| Compound | Functional | Remark | Interfacial work of separation [J/m^2] |
|---|---|---|---|
| CuAu(101)/NbN(110) (rock salt type) interface | ML-r2SCAN+rVV10 | this method failed a lab check | 2.63 |
| Pb(001)/Ti-terminated Ti2SnC(0001) (211 MAX type) interface | ML-r2SCAN+rVV10 | this method failed a lab check | 2.67 |
| Au(001)/MgF2(100) (rutile type) interface | ML-r2SCAN+rVV10 | this method failed a lab check | 0.31 |
| Bi(0001)/Ti-terminated TiB2(0001) (aluminium diboride type) interface | ML-r2SCAN+rVV10 | this method failed a lab check | 1.99 |
| Li(110)/TiAl-terminated Ti3AlN(001) (antiperovskite type) interface | ML-r2SCAN+rVV10 | this method failed a lab check | 1.67 |
| Rh(111) on V-ended VB2(0001) (aluminium diboride structure) | ML-r2SCAN+rVV10 | this method failed a lab check | 6.17 |
| Fe(110) on NiSi2(111) (fluorite structure) | ML-r2SCAN+rVV10 | this method failed a lab check | 3.59 |
| Ca(111)/N-terminated MoN(11−20) (δ-MoN type) interface | ML-r2SCAN+rVV10 | this method failed a lab check | 2.19 |